According to ML-DFT-r2SCAN, PdNi₄Au₈ (I4/mmm) has an atomization energy per atom with SOC of 3.89 eV/atom. At the ML-r2SCAN+rVV10 level, C16H6O10Zr2 (P-4m2) shows a longitudinal sound velocity vL of 5.51 km s⁻¹.